Surrogate-model predictions

Task: estimate the ML-estimated HSE06 result for vacancy-mediated Li diffusion on the B sublattice in zincblende boron nitride (q = -5).
Answer: migration barrier 3.16 eV

Task: estimate the surrogate HSE06 result for interstitial Pd diffusion in polar orthorhombic hafnium(IV) oxide (q = +2).
Answer: migration barrier 2.34 eV

Task: estimate the estimated r2SCAN result for vacancy-mediated S diffusion on the O sublattice in hexagonal lanthanum sesquioxide (q = -2).
Answer: migration barrier 2.26 eV

Task: estimate the ML-estimated r2SCAN result for interstitial Sc diffusion in rutile titanium(IV) oxide (q = +3).
Answer: migration barrier 0.72 eV